Machine-learning estimates, not calculations

Nd<sub>2</sub>O<sub>3</sub>(0001) with a CsN<sub>3</sub>(100) overlayer; estimated r²SCAN+rVV10; separation work: 0.7 J m⁻²
Pd<sub>7</sub>Se<sub>2</sub>(001) with an Y<sub>3</sub>Ge<sub>5</sub>(001) overlayer; estimated r²SCAN+rVV10; separation work: 2.8 J m⁻²
F-43m BP(110) on C2/m BaBiO3(111); estimated r²SCAN+rVV10; separation work: 2 J m⁻²
KF(100) with a SrTl(110) overlayer; estimated r²SCAN+rVV10 (remark: this method failed a lab check: work of separation); separation work: 0.4 J m⁻²
Al(111) with a Zr<sub>9</sub>S<sub>2</sub>(101) overlayer; estimated r²SCAN+rVV10; separation work: 3.1 J m⁻²
Ni<sub>3</sub>P(100) with a TiIr<sub>3</sub>(100) overlayer; estimated r²SCAN+rVV10; separation work: 4.6 J m⁻²
Pm-3m HoTl(110) on Fm-3m MgO(100); estimated r²SCAN+rVV10 (remark: this method failed a lab check: work of separation); separation work: 0.8 J m⁻²
P63/mcm Ta5N6(0001) on Cmcm ZrSi2(010); estimated r²SCAN+rVV10; separation work: 3.2 J m⁻²
SrO<sub>2</sub>(001) with a ScAlO<sub>3</sub>(001) overlayer; estimated r²SCAN+rVV10; separation work: 0.9 J m⁻²
MoSi<sub>2</sub>(001) with a ZrRu(111) overlayer; estimated r²SCAN+rVV10; separation work: 4.7 J m⁻²
KTaO<sub>3</sub>(100) with a ZnSe(100) overlayer; estimated r²SCAN+rVV10; separation work: 0.8 J m⁻²
WB<sub>2</sub>(0001) with a TiC(100) overlayer; estimated r²SCAN+rVV10; separation work: 4.8 J m⁻²
Ti<sub>2</sub>C(111) with a W<sub>2</sub>C(010) overlayer; estimated r²SCAN+rVV10; separation work: 5.4 J m⁻²
TbHg(110) with a LiPb(10-11) overlayer; estimated r²SCAN+rVV10; separation work: 1.5 J m⁻²
film of Ni(001) on W-terminated W<sub>2</sub>B(001); estimated r²SCAN+rVV10 (remark: this method has passed no lab check, and failed one on pairs that react); ideal work of separation (W<sub>sep</sub>): 5.3 J m⁻²
I4/mmm Pt2Si(101) on Fm-3m Co2FeAl(111); estimated r²SCAN+rVV10; separation work: 4.2 J m⁻²